Predictions of a model fitted to DFT for real and hypothetical materials (not first-principles results):

With ML-DFT (r2SCAN), we obtain for La2AuAs (Cmcm) a formation energy from the elements of -1.29 eV per atom. Calculations on LaScO3/Sr0.5Pb0.5HfO3 on SrTiO3(001) with an ML model of a dielectric-dependent hybrid + spin-orbit coupling (remark: this method failed a lab check) yield a valence-band edge of LaScO3 above that of Sr0.5Pb0.5HfO3 of -0.74 eV. Calculations on a (100)-oriented Re2Mo2Sn3 surface (C2/m) with ML-DFT (r2SCAN) yield an E_vac − EF of 4.60 eV. Calculations on the interface of SrSn0.25Ti0.75O3 with LaAl0.25Sc0.75O3 on SrTiO3(001) with an ML model of a dielectric-dependent hybrid + spin-orbit coupling (remark: this method failed a lab check) yield a conduction-band edge of LaAl0.25Sc0.75O3 above that of SrSn0.25Ti0.75O3 of 2.62 eV. With ML-DFT (r2SCAN), we obtain for NRuCu (Ima2) a predicted Eg of 0.00 eV. With ML-DFT (r2SCAN), we obtain for a pair of Cu_C and C_Cu antisite defects in Zr4Ta4CoCuC6 (P-1) (charge: 0) an antisite pair formation energy (nearby sites) of 2.32 eV. Calculations on a-Co52P44Ta4 with ML-DFT (r2SCAN) (remark: a learned potential made the glass) yield a mass density (ρ) of 7.19 g/cm3. With ML-DFT (r2SCAN), we obtain for amorphous Al75Ga15Sn10 oxide (remark: a learned potential made the glass) a static relative permittivity εr of 9.7. Calculations on Al18Tl12Si2GeO39 (P2_1) with ML-hybrid DFT (HSE06) yield a predicted Eg of 3.69 eV. Calculations on a (01-15)-oriented Ca3Nb2O8 surface (R-3m) (from the bulk band edges) with ML-DFT (r2SCAN) yield a VBM depth below vacuum of 7.03 eV. Calculations on NiAl(110)/LiTaO3(11−20) with ML-r2SCAN+rVV10 (remark: this method failed a lab check) yield an interfacial work of separation of 1.28 J m⁻². Calculations on ScRu2Si (R-3m) with ML-DFT (r2SCAN) yield a bulk modulus of 200 GPa. Calculations on Cu53Ti47 metallic glass with ML-DFT (r2SCAN) (remark: a learned potential made the glass) yield a mass density (ρ) of 6.53 g/cm3. With ML-r2SCAN+rVV10 with HSE06 band edges, we obtain for the Nb2CS2/monolayer BiOI contact (remark: this method failed a lab check) an electron Schottky barrier of 0.89 eV. With ML-hybrid DFT (HSE06), we obtain for mullite-type NdMn2O5 a high-frequency dielectric constant ε∞ of 5.29. Calculations on Zn3MoP4 (Pmn2_1) with ML-evGW0 yield a predicted Eg of 1.00 eV.